{"formula": "CeO8Pu3", "sg": "C2/m", "xc": "ML-DFT-r2SCAN", "predicted band gap [eV]": 0.6}
{"formula": "Ge3Pd6Sr2", "sg": "C222", "xc": "ML-DFT-r2SCAN", "predicted band gap [eV]": 0.0}
{"formula": "Ge20H12MnN2O4", "sg": "C2/c", "xc": "ML-r2SCAN+rVV10", "predicted band gap [eV]": 0.9}
{"formula": "KLi3O4Pb", "sg": "P-4m2", "xc": "ML-DFT-r2SCAN", "predicted band gap [eV]": 2.1}
{"formula": "BiInS3", "sg": "Cm", "xc": "ML-r2SCAN+rVV10", "predicted band gap [eV]": 1.6}
{"formula": "MnNi2", "sg": "I4/mmm", "xc": "ML-DFT-r2SCAN", "predicted band gap [eV]": 0.0}
{"formula": "B2LiNi3", "sg": "P6222", "xc": "ML-DFT-r2SCAN", "predicted band gap [eV]": 0.0}
{"formula": "C18Co4Li2Nb9Ti9", "sg": "P4/mmm", "xc": "ML-DFT-r2SCAN", "predicted band gap [eV]": 0.0}
{"formula": "AgCu4In2Sn3Zn5", "sg": "Cmmm", "xc": "ML-r2SCAN+rVV10", "predicted band gap [eV]": 0.0}
{"formula": "Lu2N2NaO2Zr", "sg": "P63/mmc", "xc": "ML-r2SCAN+rVV10", "predicted band gap [eV]": 0.0}
{"formula": "Ba3Mg5Sn7Te15", "sg": "R3m", "xc": "ML-r2SCAN+rVV10", "predicted band gap [eV]": 0.8}
{"formula": "B6Er2Mg3Ru4", "sg": "R-3m", "xc": "ML-DFT-r2SCAN", "remark": "4f levels left out", "predicted band gap [eV]": 0.0}
{"formula": "CdSnO2(OH)2", "sg": "C2/m", "xc": "ML-DFT-r2SCAN", "predicted band gap [eV]": 2.3}
{"formula": "Mn3C", "sg": "P-3m1", "xc": "ML-DFT-PBEsol", "predicted band gap [eV]": 0.0}
{"formula": "BaSr3Ca2S6", "sg": "P21/c", "xc": "ML-DFT-r2SCAN", "predicted band gap [eV]": 2.7}
{"formula": "Ca15Sc5Se8", "sg": "Pnnm", "xc": "ML-r2SCAN+rVV10", "predicted band gap [eV]": 0.0}
{"formula": "Ag2Cu2AsO6", "sg": "C2/m", "xc": "ML-DFT-r2SCAN", "predicted band gap [eV]": 0.0}
{"formula": "As24BeCd12CoK", "sg": "P321", "xc": "ML-r2SCAN+rVV10", "predicted band gap [eV]": 0.3}
{"formula": "Sr3Ir4Sc2", "sg": "C2/m", "xc": "ML-DFT-r2SCAN", "predicted band gap [eV]": 0.0}
{"formula": "Ag2BiY5", "sg": "I4/mcm", "xc": "ML-DFT-PBEsol", "predicted band gap [eV]": 0.0}
{"formula": "K3Ni2", "sg": "C2/c", "xc": "ML-DFT-r2SCAN", "predicted band gap [eV]": 0.0}
{"formula": "Cs4SiTe4", "sg": "P-43m", "xc": "ML-DFT-r2SCAN", "predicted band gap [eV]": 2.0}
{"formula": "BaIn2", "sg": "C2/m", "xc": "ML-DFT-r2SCAN", "predicted band gap [eV]": 0.0}
{"formula": "CuIn6La", "sg": "P4/mmm", "xc": "ML-DFT-r2SCAN", "predicted band gap [eV]": 0.0}
{"formula": "LiCuZn4", "sg": "P4/mmm", "xc": "ML-DFT-r2SCAN", "predicted band gap [eV]": 0.0}
{"formula": "Ba7W4O19", "sg": "I213", "xc": "ML-DFT-r2SCAN", "predicted band gap [eV]": 3.6}
{"formula": "LaCu5Zn7", "sg": "Imm2", "xc": "ML-DFT-r2SCAN", "predicted band gap [eV]": 0.0}
{"formula": "Ga2Se5", "sg": "Pnnm", "xc": "ML-DFT-r2SCAN", "predicted band gap [eV]": 1.5}
{"formula": "Ag2HgSeCl2", "sg": "Cmc21", "xc": "ML-r2SCAN+rVV10", "predicted band gap [eV]": 1.5}
{"formula": "As4Ca9Cu6", "sg": "P1", "xc": "ML-DFT-r2SCAN", "predicted band gap [eV]": 0.0}
{"formula": "Au2Pd2Zn", "sg": "P4/mbm", "xc": "ML-DFT-r2SCAN", "predicted band gap [eV]": 0.0}
{"formula": "Sn3Y3Zn", "sg": "C2/m", "xc": "ML-DFT-r2SCAN", "predicted band gap [eV]": 0.0}